Properties predicted by machine learning for real and hypothetical materials.

At the ML-PBEsol level, SnInCa [P2] shows a resistivity ρ at 300 K of 63 μΩ·cm.
At the ML-PBEsol level, Co6Si2B [P-62m] shows a resistivity ρ at 300 K of 46 μΩ·cm.
At the ML-PBEsol level, Mo6V3Th2Se15 [I-4m2] shows a resistivity ρ at 300 K of 304 μΩ·cm.
According to ML-r²SCAN, LaTh3N4 [Cmmm] has a resistivity ρ at 300 K of 23 μΩ·cm.
At the ML-r²SCAN level, In8IrCe2 [P4/mmm] shows a resistivity ρ at 300 K of 27 μΩ·cm.
At the ML-r²SCAN level, Ba3ZrN4 [Cmmm] shows a resistivity ρ at 300 K of 99 μΩ·cm.
According to ML-r²SCAN, Ti6Sb2S [P-62m] has a resistivity ρ at 300 K of 103 μΩ·cm.
According to ML-PBEsol, VSiAs2RhW [Imma] has a resistivity ρ at 300 K of 61 μΩ·cm.
At the ML-r²SCAN level, V4CaO8 [Cm] shows a resistivity ρ at 300 K of 119 μΩ·cm.
At the ML-PBEsol level, PuSb [P4/mmm] shows a resistivity ρ at 300 K of 65 μΩ·cm.
According to ML-r²SCAN, ordered Ba3In1.5Ga1.5Sn [P4/mmm] has a resistivity ρ at 300 K of 93 μΩ·cm.
According to ML-r²SCAN, V8C7 [Fm-3m] has a resistivity ρ at 300 K of 54 μΩ·cm.
At the ML-PBEsol level, Fe5Ni4 [I4/mmm] shows a resistivity ρ at 300 K of 3.5 μΩ·cm.
According to ML-PBEsol + SOC, GaHgSbTe [Pmn2_1] has a resistivity ρ at 300 K of 51 μΩ·cm.
At the ML-r²SCAN level, InNi3Ge2 [P6/mmm] shows a resistivity ρ at 300 K of 10 μΩ·cm.
At the ML-PBEsol level, SrSi2 [I41/amd] shows a resistivity ρ at 300 K of 36 μΩ·cm.
At the ML-r²SCAN level, Nb2O [I4_1/amd] shows a resistivity ρ at 300 K of 48 μΩ·cm.
At the ML-r²SCAN level, Ba3Ge2Si2 [Immm] shows a resistivity ρ at 300 K of 76 μΩ·cm.
At the ML-PBEsol level, Pb12Ca2LiAs [I4/m] shows a resistivity ρ at 300 K of 69 μΩ·cm.
According to ML-PBEsol + SOC, WPdO [P2_13] has a resistivity ρ at 300 K of 61 μΩ·cm.
At the ML-r²SCAN level, Ru13Ir14 [Fm-3m] shows a resistivity ρ at 300 K of 10 μΩ·cm.
According to ML-r²SCAN, IrAcP [P2_13] has a resistivity ρ at 300 K of 127 μΩ·cm.
According to ML-r²SCAN, Co5TiSc3 [P6_3/mcm] has a resistivity ρ at 300 K of 51 μΩ·cm.
According to ML-r²SCAN, Sr7CaLa16Sn8C8 [F-43m] has a resistivity ρ at 300 K of 200 μΩ·cm.
At the ML-r²SCAN level, BaCa2Ni6Pd2Pt [Pmmm] shows a resistivity ρ at 300 K of 21 μΩ·cm.
At the ML-r²SCAN level, Pb2Mg3Pd [Pn-3m] shows a resistivity ρ at 300 K of 22 μΩ·cm.
According to ML-r²SCAN, Al3Fe8Co3 [Amm2] has a resistivity ρ at 300 K of 13 μΩ·cm.
According to ML-r²SCAN, Mg24Zr5Pt16 [P-3m1] has a resistivity ρ at 300 K of 40 μΩ·cm.
At the ML-r²SCAN level, Hf5C4H [I4/m] shows a resistivity ρ at 300 K of 17 μΩ·cm.
At the ML-r²SCAN level, Ni14Zr32Ge15N12 [P-3m1] shows a resistivity ρ at 300 K of 95 μΩ·cm.
According to ML-r²SCAN, NaCu2P2 [I4/mmm] has a resistivity ρ at 300 K of 12 μΩ·cm.
At the ML-PBEsol level, WMn2H4 [Immm] shows a resistivity ρ at 300 K of 27 μΩ·cm.